Estimates, from a fitted model

# ML-estimated Youngs modulus [GPa]; ML-estimated formation enthalpy [eV/atom]; ML-estimated room-temperature thermal conductivity [W/(m K)]
Ni4Nb is 242, -0.24, 23.0
Fe10HoW2 (space group I4/mmm) is 224, -0.01, 8.9
Ni0.1Mn0.9 is 182, -0.09, 11.1
VCo2 is 239, -0.14, 17.2
Li2CoNi2P3O12 is 141, -2.22, 3.38
Ti4TaAl4N (space group Fm-3m) is 240, -0.71, 8.3
GeC is 368, 0.12, 536
SrMnSi is 79, -0.40, 4.51